KAlO2 (potassium aluminate) (C2/c)
functional: ML-r2SCAN+rVV10
shear modulus G: 35 GPa

RuAl–ZnO(000-1) interface
functional: ML-r2SCAN with HSE06 band edges
remark: this method failed a lab check
electron barrier height: 0.0 eV

Mo2Os4TiSn(001) surface (P4/mmm)
functional: ML-r²SCAN
work function Φ: 4.3 eV

MgSe(100) on a NiO(100) substrate
functional: ML-r2SCAN+rVV10
remark: this method failed a lab check
ideal work of separation (W_sep): 0.9 J m-2

Rb3SI (P63/mmc)
functional: ML-r2SCAN+rVV10
remark: without LO-TO splitting
highest-frequency Γ mode without LO–TO splitting: 196 cm^-1

NaYW2O8 (I-4)
functional: ML-r2SCAN0
static dielectric constant: 11

amorphous Si91N6Ta3 (2.216 g/cm3)
functional: ML-r2SCAN+rVV10
remark: a learned potential made the glass
ΔE_f: 0.2 eV/atom

GdPt3AlB(0001) surface (P6/mmm)
functional: ML-r²SCAN
γ_surf: 1.6 J m-2

LiAg3F6 (Amm2)
functional: ML-r²SCAN
conduction-band effective mass: 7 m₀

amorphous Se52As42Si6
functional: an ML model of a learned potential
mass density: 4.0 g/cm^3

LiAlAs4 (F222), As_{Li} center
functional: ML-r2SCAN with HSE06 band edges
remark: further charges may be stable
transition level ε(+/0) measured from the VBM: 0.9 eV

B4C (boron carbide) (R-3m), Se_{C} center, in the growth limit that most favours this defect
functional: ML-r2SCAN with HSE06 band edges
remark: further charges may be stable
E_form (E_F at midgap): 3.3 eV